Crystal & Symmetry & Theory & Effective mass of electrons [mₑ] \\
\hline
triclinic FrBr & P1, No. 1 & ML-r²SCAN+rVV10 & 0.33 \\